# Properties predicted by machine learning for real and hypothetical materials (not first-principles results)

formula  symmetry  case  method  remark  result
rhodium  Fm3̄m, No. 225  dilute Fe solute  ML-DFT-r2SCAN  -  E_sol relative to the pure solute element -0.39 eV
Sr₀.₅Pb₀.₅HfO₃–Ba₀.₅Pb₀.₅TiO₃ heterointerface (substrate: PbHfO₃(001))  -  -  an ML model of a dielectric-dependent hybrid + spin-orbit coupling  this method failed a lab check  valence-band offset (Sr₀.₅Pb₀.₅HfO₃ minus Ba₀.₅Pb₀.₅TiO₃) 0.05 eV
Y(0001)/ML PtTe₂  -  -  ML-r²SCAN+rVV10 with HSE06 band edges  this method failed a lab check  n-type Schottky barrier height 0.98 eV
Sr2ZnBiP  P21/m  Se on P's site, in the growth that favours it most  ML-r²SCAN+rVV10 with HSE06 band edges  further charges may be stable  midgap formation energy 1.12 eV
bilayer PbBi2Se4  -  -  ML-r²SCAN+rVV10  this method failed a lab check  work of separation 0.294 J/m²
Bi(0001) on NaF(001) (rock salt structure)  -  -  ML-r²SCAN+rVV10 with HSE06 band edges  -  n-type Schottky barrier height 4.43 eV
HfGe–InP(110) interface  -  -  ML-DFT-r2SCAN  -  interfacial energy γ 0.49 J/m²
ZnMnF₄  C2/c, No. 15  -  ML-DFT-HSE06  -  high-frequency relative permittivity 2.32
I4/mmm TiAl3(112) on P-43m Cu3TaSe4(100)  -  -  ML-r²SCAN+rVV10 with HSE06 band edges  this method failed a lab check  n-type Schottky barrier height 0.90 eV
P63/mmc Co(0001) on R-3m YOF(01-12), fit 2  -  -  ML-r²SCAN+rVV10  this method failed a lab check  work of separation 0.80 J/m²
Sr₃ZrF₁₀  Im3̄m, No. 229  -  ML-DFT-r2SCAN  without LO-TO splitting  highest optical phonon frequency at Γ 531 cm^-1
Fm-3m Cs2ZrCl6(100) on R-3c TeO3(01-12), fit 2  -  -  ML-r²SCAN+rVV10  this method failed a lab check  work of separation 0.36 J/m²